Estimated by a model fitted to DFT

compound  method  remark  work of separation [J/m²]
face-centered cubic Pt (111)/cubic Ag₂O (110)  ML-r2SCAN+rVV10  this method failed a lab check: work of separation  2.15
trigonal La₂O₂S (0001)/rhombohedral KLaTe₂ (10-14)  ML-r2SCAN+rVV10  -  0.57